ML estimates for materials that may not exist (not first-principles results)

With ML-r²SCAN, we obtain for the a-SiO<sub>2</sub>/a-HfO<sub>2</sub> interface with HgO_x interlayer (Hg dose 3.6×10¹⁴ cm⁻²) (remark: a learned potential made the glass; this method failed a lab check; the HfO2 is largely crystalline) a shift in threshold voltage of -0.661 V.